orthorhombic TlO in Pnnm; ML-HSEsol; predicted bandgap: 1.64 eV
monoclinic CdAu2SrS4 in C2/m; ML-HSE06; predicted bandgap: 1.00 eV